Estimates for ideal, clean interfaces

According to surrogate r2SCAN+rVV10, the ZrRu(100) (Pm-3m)/TiAl(001) (P4/mmm) interface has a work per unit area to separate the interface into two free surfaces of 5.59 J m-2. According to surrogate r2SCAN+rVV10, Pm-3m ScPt(111) on Pm-3n V3Sb(111) has a work per unit area to separate the interface into two free surfaces of 3.5 J m-2. According to surrogate r2SCAN+rVV10, the Ag₃PO₄(100) (P-43n)/RbI(100) (Fm-3m) interface has a work per unit area to separate the interface into two free surfaces of 0.55 J m-2. At the surrogate r2SCAN+rVV10 level, Pm-3n V3Sb(110) on Pm-3m Ti3InN(110) shows a work per unit area to separate the interface into two free surfaces of 4.8 J m-2. At the surrogate r2SCAN+rVV10 level, the Ag(111) (Fm-3m)/Na₃P(0001) (P6₃/mmc) interface (remark: this method failed a lab check: work of separation) shows a work per unit area to separate the interface into two free surfaces of 0.76 J m-2. According to surrogate r2SCAN+rVV10, the LiGa(111) (Fd-3m)/La(100) (Fm-3m) interface has a work per unit area to separate the interface into two free surfaces of 1.58 J m-2. According to surrogate r2SCAN+rVV10, Pm-3m TiIr3(110) on P63/mmc Ho(0001) has a work per unit area to separate the interface into two free surfaces of 4.82 J m-2. According to surrogate r2SCAN+rVV10, Pm-3m ThRh3(111) on P2/c ZnWO4(110) (remark: this method failed a lab check: work of separation) has a work per unit area to separate the interface into two free surfaces of 1.93 J m-2. At the surrogate r2SCAN+rVV10 level, Hf(0001) on Zr-ended Zr2SnC(0001) (211 MAX structure) (remark: this method has passed no lab check, and failed one on pairs that react) shows a reversible work per unit area to separate the interface into two free surfaces of 3.64 J m-2. According to surrogate r2SCAN+rVV10, the Hf₂Ge(211) (I4/mcm)/Pt₂Te₃(0001) (R-3m) interface has a work per unit area to separate the interface into two free surfaces of 1.41 J m-2. According to surrogate r2SCAN+rVV10, the KSmS₂(10-14) (R-3m)/AlSb(110) (F-43m) interface has a work per unit area to separate the interface into two free surfaces of 0.54 J m-2. According to surrogate r2SCAN+rVV10, the Re(0001) (P6₃/mmc)/W(110) (Im-3m) interface has a work per unit area to separate the interface into two free surfaces of 5.97 J m-2. According to surrogate r2SCAN+rVV10, the ZrGe(110) (Pnma)/Cu₃NbSe₄(110) (P-43m) interface (remark: this method failed a lab check: work of separation) has a work per unit area to separate the interface into two free surfaces of 1.74 J m-2. According to surrogate r2SCAN+rVV10, the BiInO₃(100) (Pna2₁)/AlAs(110) (F-43m) interface has a work per unit area to separate the interface into two free surfaces of 1.85 J m-2. According to surrogate r2SCAN+rVV10, I41/a CaMoO4(101) on P-3m1 SrMg2N2(0001) has a work per unit area to separate the interface into two free surfaces of 1.04 J m-2. At the surrogate r2SCAN+rVV10 level, P4/mmm CuAu(110) on R-3m RbErS2(0001) (remark: this method failed a lab check: work of separation) shows a work per unit area to separate the interface into two free surfaces of 0.37 J m-2. At the surrogate r2SCAN+rVV10 level, the Cu₂CdSiTe₄(001) (I-42m)/BaSnO₃(100) (Pm-3m) interface shows a work per unit area to separate the interface into two free surfaces of 0.87 J m-2. According to surrogate r2SCAN+rVV10, the Co₂Si(100) (Pnma)/FeNi₃(100) (Pm-3m) interface has a work per unit area to separate the interface into two free surfaces of 5.13 J m-2. At the surrogate r2SCAN+rVV10 level, the RbLaO₂(10-14) (R-3m)/AgScSe₂(10-14) (P-3m1) interface shows a work per unit area to separate the interface into two free surfaces of 1.04 J m-2. At the surrogate r2SCAN+rVV10 level, I-42d CuBSe2(101) on Pmmn CrSBr(001) shows a work per unit area to separate the interface into two free surfaces of 0.32 J m-2. At the surrogate r2SCAN+rVV10 level, the Ti₆O(0001) (P-31c)/CdZnTe₂(100) (P-4m2) [zincblende (110)] interface (remark: this method failed a lab check: work of separation) shows a work per unit area to separate the interface into two free surfaces of 2.11 J m-2. At the surrogate r2SCAN+rVV10 level, P63/mmc LiO(11-20) on Pnma YFeO3(001) shows a work per unit area to separate the interface into two free surfaces of 2.09 J m-2. At the surrogate r2SCAN+rVV10 level, Fm-3m Ag(100) on Pm-3m LaCd(111) shows a work per unit area to separate the interface into two free surfaces of 1.91 J m-2. According to surrogate r2SCAN+rVV10, P42/mnm Ti2N(110) on I41md NbP(103) has a work per unit area to separate the interface into two free surfaces of 3.72 J m-2. According to surrogate r2SCAN+rVV10, the Co(111) (Fm-3m)/Hf₂S(0001) (P6₃/mmc) interface has a work per unit area to separate the interface into two free surfaces of 4.5 J m-2. According to surrogate r2SCAN+rVV10, the TaAs(001) (I4₁md)/CoGa(110) (Pm-3m) interface has a work per unit area to separate the interface into two free surfaces of 4.37 J m-2. At the surrogate r2SCAN+rVV10 level, P4/mbm Ta3B2(111) on Pnma BaCO3(100) (remark: this method failed a lab check: work of separation) shows a work per unit area to separate the interface into two free surfaces of 1.14 J m-2. According to surrogate r2SCAN+rVV10, the LiGa(100) (Fd-3m)/LaPd₃(111) (Pm-3m) interface has a work per unit area to separate the interface into two free surfaces of 2.02 J m-2. According to surrogate r2SCAN+rVV10, the V₂AlC(0001) (P6₃/mmc)/TlI(001) (Cmcm) interface (remark: this method failed a lab check: work of separation) has a work per unit area to separate the interface into two free surfaces of 1.46 J m-2. At the surrogate r2SCAN+rVV10 level, the RhSi(110) (P2₁3)/Li₂Te(110) (Fm-3m) interface (remark: this method failed a lab check: work of separation) shows a work per unit area to separate the interface into two free surfaces of 0.88 J m-2. According to surrogate r2SCAN+rVV10, the Tl(0001) (P6₃/mmc)/Ti₈C₅(0001) (R-3m) interface has a work per unit area to separate the interface into two free surfaces of 2.43 J m-2. According to surrogate r2SCAN+rVV10, Fm-3m VN(100) on Fm-3m Ni(110) has a work per unit area to separate the interface into two free surfaces of 2.99 J m-2.